Machine-learning estimates, not calculations

{"compound": "molybdenite (MoS2)", "space_group": "P63/mmc", "system": "nearest-neighbor pair of a Si_Mo substitution and a Be atom occupying a Mo site", "method": "ML-estimated HSE06", "fixed-charge binding energy for Be_Mo(-1) + Si_Mo(-1) → Be_Mo–Si_Mo(-2) [eV]": 0.59}